Task: estimate the ML model of a dielectric-dependent hybrid+SOC result for the LaScO3–YInO3 heterointerface, strained to AgNbO3 (001) (remark: this method failed a lab check).
Answer: valence band offset (LaScO3 relative to YInO3) -0.12 eV